Surrogate-model predictions for known or invented materials.

formula, space group, system, theory, remark, result
Sr2ZrGeO6, "P-1, No. 2", "Sn_Sr center, growth conditions giving the lowest defect formation energy", ML-r2SCAN with HSE06 band edges, further charges may be stable, midgap formation energy 1.7 eV
TiSnO4, "I41md, No. 109", "Sb_Sn center, growth conditions giving the lowest defect formation energy", ML-r2SCAN with HSE06 band edges, further charges may be stable, midgap formation energy -1.3 eV
ZnMg3Te4, P-43m, "F on Te's site, in the growth that favours it most", ML-r2SCAN with HSE06 band edges, further charges may be stable, midgap formation energy 1.8 eV
ZnAs2O4, "P21/c, No. 14", "Dy_Zn center, growth conditions giving the lowest defect formation energy", ML-r2SCAN+rVV10 with HSE06 band edges, further charges may be stable, midgap formation energy 1.5 eV
AgGa3As2Se2, "P-4m2, No. 115", "Mn_Ga center, growth conditions giving the lowest defect formation energy", ML-r2SCAN with HSE06 band edges, further charges may be stable, midgap formation energy 0.5 eV
NiMoO4, "R-3, No. 148", H_i center, "an ML model of the study of a defect (r2SCAN, against HSE06's band edges, with one trapped carrier's self-interaction removed)", further charges may be stable, mid-gap defect formation energy in the most favourable chemical-potential limit 0.3 eV
ordered Al0.5In0.5Te0.75S0.25, "C2, No. 5", "Mg_In center, growth conditions giving the lowest defect formation energy", ML-r2SCAN+rVV10 with HSE06 band edges, further charges may be stable, midgap formation energy 0.9 eV
NiPSe, "Pbcn, No. 60", "V_P center, growth conditions giving the lowest defect formation energy", ML-r2SCAN+rVV10 with HSE06 band edges, further charges may be stable, midgap formation energy 1.8 eV
polar orthorhombic ZrO2, -, H_i center, "an ML model of the study of a defect (r2SCAN, against HSE06's band edges)", further charges may be stable, mid-gap defect formation energy in the most favourable chemical-potential limit 1.0 eV
Ga2AlP3, "I-4m2, No. 119", "P_Al center, growth conditions giving the lowest defect formation energy", ML-r2SCAN+rVV10 with HSE06 band edges, further charges may be stable, midgap formation energy 1.8 eV
DyPS4, I41/acd, "Sb on S's site, in the growth that favours it most", ML-r2SCAN with HSE06 band edges, further charges may be stable, midgap formation energy 2.2 eV
ABW-type RbAlSiO4, -, "Fe_Al center, growth conditions giving the lowest defect formation energy", ML-r2SCAN with HSE06 band edges, further charges may be stable, midgap formation energy 0.3 eV